* GdAlO3 (C2/c), O migration by the vacancy mechanism, charge: -2, path: the easiest: ML-HSE06 on a learned potential's paths E_mig 0.6 eV